Estimates, from a fitted model

# ML-estimated highest phonon frequency [cm⁻¹]; ML-estimated volume per atom [Å³]; ML-estimated formation enthalpy [eV per atom]; ML-estimated bulk modulus B [gigapascals]
MnCrP | 410 12.04 -0.56 141
SrPd(PO4)2 (C2/c) | 1100 12.90 -2.27 65
tetragonal CsNaMnO₂ (I4/mmm) | 530 17.64 -1.74 47.4
NiS₁.₉₇Te₀.₀₃ | 460 15.60 -0.41 88
LaMg0.8Cd0.2O3 | 680 12.65 -3.14 134
Li₂NaMn(CN)₆ | 2100 15.28 -0.19 25.6
orthorhombic V₂Cr₂O₉ (Pca2₁) | 960 12.17 -2.25 59
ScSi4Sn18Ru | 270 24.5 -0.14 64
rhombohedral SbSe (R3m) | 200 27.4 -0.23 41.5
C₀.₉₆Sn₀.₀₄O₂ | 2200 13.83 -1.40 9.9
PbFe₅S₇ | 400 18.37 -0.55 57
tetragonal SrSeS₄ (I4₁/a) | 460 25.2 -0.83 31.0
TeAlO₂ | 770 15.07 -2.13 86
Mo₁.₂W₀.₈Se₄ | 350 20.2 -0.73 46.9
In2HgI3 (Pnnm) | 130 37.3 -0.49 16.8
Ta2O3 | 720 12.56 -2.59 181
hexagonal Ti₂Cu₃I₉ (P6₃/mmc) | 250 31.9 -0.65 17.4
CaGe₂(FeO₄)₂ | 870 12.49 -2.10 106
Ba₀.₉₈₂Fe₀.₄₀₁₂Cr₁.₆₀₄₈Al₀.₀₀₄O₄ | 710 13.04 -2.58 128
CeCd2Si2 | 350 21.3 -0.40 75
TmMg2SbO6 | 740 11.39 -2.88 159
PdMgO2 | 630 10.78 -1.82 152
Ag2WS4 (Fd-3m) | 470 23.6 -0.36 19.6
neodymium dodecaboride (NdB₁₂) | 1100 8.31 -0.30 214
LiLa(MoO₄)₂ | 930 13.61 -2.55 75
LaGa₃B₄O₁₂ | 1300 9.90 -2.71 165
triclinic K₃GePS₇ (P1̄) | 580 26.0 -0.94 18.8
Sr₃As₄Se₉ | 260 27.3 -0.93 29.1
Y₂Fe₄S₉ | 390 19.76 -1.16 63
ZrZnN₂ | 690 12.35 -1.17 174
Fe₁.₄Ti₀.₆O₃ | 730 10.82 -2.21 169
Sr₃Co₀.₈₇Ir₁.₁₃O₆ | 650 13.59 -2.24 130